Estimated by a model fitted to DFT

Fm-3m PrN(100) on P-31m SrSb2O6(10-12) by ML-predicted r²SCAN+rVV10 => work of separation 1.62 J m-2
tetragonal XeF2(101)/tetragonal HgI2(001) interface by ML-predicted r²SCAN+rVV10 => work of separation 0.13 J m-2
Pm-3m YAg(100) on Fm-3m Ag(111) by ML-predicted r²SCAN+rVV10 => work of separation 2.42 J m-2
orthorhombic Ag3Sn(100)/monoclinic Nb6C5(11-1) interface by ML-predicted r²SCAN+rVV10 => work of separation 2.68 J m-2
cubic Cu3Au(100)/tetragonal TaP(001) interface by ML-predicted r²SCAN+rVV10 => work of separation 4.12 J m-2
P4/mmm NbRu(101) on Pmmn Cu3Sn(100) by ML-predicted r²SCAN+rVV10 => work of separation 3.51 J m-2
CsCl-type HoRh(111)/tetragonal Sr4P2O(101) interface by ML-predicted r²SCAN+rVV10 (remark: this method failed a lab check: work of separation) => work of separation 1.83 J m-2
Pm-3m RuAl(100) on P-6m2 WN(0001) by ML-predicted r²SCAN+rVV10 => work of separation 6.78 J m-2